Output of a DFT surrogate for real and hypothetical materials (not simulated directly):

## Bi₄Au₃La₃ (I-43d), Ba_{Au}
ML-HSE06 results
remark: further charges may be stable
trap level E_t − E_v (+/0): 0.75 eV

## Mg₂NaRbAs₂ (P3)
ML-r2SCAN+rVV10 results
electron band mass: 0.162 m_0

## FeMn₃B₄ (Pm)
ML-GGA-PBEsol results
intrinsic resistivity at 300 K: 41.7 μΩ-cm

## Y₂TeO₂ (Immm), calculated at 300 K
ML-r2SCAN+rVV10 results
κ_lat without phonon-isotope scattering: 7.4 W/mK

## RhTiCa (P4/nmm)
ML-PBEsol + spin-orbit coupling results
intrinsic resistivity at 300 K: 63 μΩ-cm

## Pm-3n Nb₃Ge(110) on Pbam Bi₂Al₄O₉(010)
ML-r2SCAN+rVV10 with HSE06 band edges results
remark: this method failed a lab check
n-type Schottky barrier: 0.89 eV

## BaIr4As12 (Im-3)
ML-r2SCAN+rVV10 results
shear modulus: 80 GPa

## PbAsVO₅ (C2/m), (110) surface, from the bulk band edges
ML-r²SCAN results
IP: 5.17 eV

## amorphous Si79Sc11Y10 oxide
an ML model of a learned potential results
ρ: 2.58 g/cm^3

## C₆H₅ClN₂O₂ (P-1)
ML-r2SCAN+rVV10 results
hole eff. mass: 6.4 m_0

## amorphous Al–B–O (26.4 at.% Al, 13.6 at.% B and 60 at.% O)
ML-r2SCAN+rVV10 results
remark: a learned potential made the glass
Young's modulus of elasticity: 119 GPa

## Sr0.5Ca0.5Zr0.75Ti0.25O3/SrHfO3 on Sr0.5Ca0.5SnO3(001)
an ML model of a dielectric-dependent hybrid + spin-orbit coupling results
remark: this method failed a lab check
conduction-band offset (second layer minus the first layer): 1.35 eV

## Ba3InN (Amm2), (111) surface
ML-r²SCAN results
E_vac − E_F: 2.40 eV

## Pd(111)/SrHfO₃(001) (orthorhombic perovskite structure) stack
ML-r2SCAN+rVV10 with HSE06 band edges results
n-type Schottky barrier: 2.73 eV

## Fm-3m NdTe(100) with a Pbca HfO₂(010) overlayer
ML-r2SCAN+rVV10 results
remark: this method failed a lab check
work of separation: 1.52 J/m2

## Gd3YSc3BiO12 (R-3)
ML-r²SCAN results
total (electronic + ionic) dielectric constant: 29.5